Predictions of a model fitted to DFT (not simulated directly).

[ML-r2SCAN+rVV10 with HSE06 band edges] Bi₃Se₄(0001) (R3̄m)/LaSeF(101̄2) (P6₃/mmc) (remark: this method failed a lab check): ΦBn = 1.35 eV
[ML-DFT (r2SCAN)] YCo6Ge2AsP [R3m]: ωp = 3.15 eV
[ML-DFT (r2SCAN)] tetragonal In₆VGe [P4/mmm], (001) facet: γ_surf = 0.50 J/m2
[an ML model of a learned potential] glassy Cr₁₀Ge₁₀Se₇₅S₅ (at.%): density ρ = 3.96 g cm⁻³
[ML-DFT (r2SCAN)] tetragonal BeNaAs [P4/nmm], V_As×, As-rich growth conditions: formation enthalpy = 4.12 eV
[ML-hybrid DFT (HSE06)] Na3PO4 [I-42m], (102) surface, from the bulk band edges: VBM depth below vacuum = 5.99 eV
[ML-DFT (r2SCAN)] Y15HPd6Ru2Rh [Im-3], (321) surface: work function Φ = 3.13 eV
[ML-hybrid DFT (HSE06)] orthorhombic AgRb₃Ge₄ [Pmmn]: predicted energy band gap = 1.41 eV
[ML-r2SCAN+rVV10] ML GaS contacted by Sn(100): ideal work of separation (unrelaxed) = 0.30 J/m2
[ML-DFT (r2SCAN)] triclinic Ti₂Li₆O₇ [P1̄]: hole eff. mass = 2.77 m_e
[ML-r2SCAN+U, with HSE06's ε∞] K2NiTiO4 [C2/c]: low-frequency dielectric constant = 10.5
[ML-r2SCAN+rVV10] orthorhombic CdTl₂LiCl₅ [Cmc2₁]: average electron effective mass = 0.67 m_e
[ML-r2SCAN+U and HSE06] monoclinic FeMoO₃F [P2₁/c]: low-frequency dielectric constant = 16.6
[ML-r2SCAN+rVV10] C9H10N2O [P-1]: K0 = 13.5 GPa
[ML-r2SCAN with hybrid band edges] amorphous Sn0.8Al0.2O1.9 on Ge (remark: a learned potential made the glass; this method failed a lab check): conduction band discontinuity (barrier for electrons) = -0.37 eV
[ML-hybrid DFT (HSE06)] tetragonal CdNa₂O₄ [I4₁/a], V_O (remark: further charges may be stable): (+/0) donor level above the valence band = 0.63 eV